# Predictions of a model fitted to DFT for known or invented materials

formula	symmetry	case	method	remark	result
tetragonal CuAu(101)/cubic barium telluride (100) interface	-	-	ML-r2SCAN+rVV10 with HSE06 band edges	this method failed a lab check	electron injection barrier 0.58 eV
Sn₃PtS₈ (0001)	#164	-	ML-r²SCAN	-	E_vac − E_VBM 6.72 eV
DyTeI	#19	-	ML-r2SCAN+rVV10	-	formation energy from the elements -1.64 eV per atom
Ga₃NiV₁₂	#47	-	ML-r²SCAN	-	plasma frequency ω_p 2.07 eV
Si₃Ag₈GeTe₁₂	#44	-	ML-r2SCAN+rVV10	-	bulk modulus B 43.8 GPa
Ba2ZnN	P-3m1	-	ML-r²SCAN	-	estimated energy band gap 0.00 eV
ZrIr₂S₅	#62	temp. 300 K	ML-r²SCAN	-	lattice thermal conductivity without isotope scattering 9.8 W/(m K)
melt-quenched amorphous Ge₂₉Sb₂₄Te₃₁Se₁₆	-	-	ML-r2SCAN+rVV10	a learned potential made the glass	Young's modulus of elasticity 26.3 GPa
TaNO₂F₆	#160	-	ML-r2SCAN+rVV10	-	effective mass of electrons 10.1 m0
Hf₇N₈ (212)	#2	-	ML-r²SCAN	-	workfunction 2.20 eV
Mg2As2O7	C2/m	-	ML-r2SCAN+U	-	formation energy from the elements -2.11 eV per atom
TaNa₃Te₄	#62	-	ML-r2SCAN and r2SCAN+rVV10	-	electronic contribution to the dielectric constant 5.74